Calculated results with some random noise added

Compound & Symmetry & Case & Method & Remark & Result \\
\hline
α-Al2O3 & R-3c & nearest-neighbour configuration of one C atom in place of a host Al atom and Ca substituting for Al & approximate HSE06 & - & energy released by the reaction C_Al(+2) + Ca_Al(+1) → C_Al–Ca_Al(+3) 0.99 eV \\
3C-SiC & F-43m & first-neighbour pair formed by C at a site normally held by Si and C occupying one Si site & approximate HSE06 & - & binding energy of the pair in charge state 0 0.09 eV \\
monoclinic HfO2 & - & C occupying one O site adjacent to Zr on the Hf sublattice & approximate HSE06 & - & binding energy (attraction positive) for C_O(+1) + Zr_Hf(0) → C_O–Zr_Hf(+1) -0.02 eV \\
wurtzite GaN & - & single Be atom replacing Ga immediately neighbouring a single Ga vacancy & approximate HSE06 & Be_Ga–v_Ga(+1) can rearrange into a lower defect; the host may rearrange around Be_Ga–v_Ga(+1); Be_Ga–v_Ga can rearrange into a lower defect & pair binding energy (Be_Ga(0) + v_Ga(+1) → Be_Ga–v_Ga(+1)) 0.3 eV \\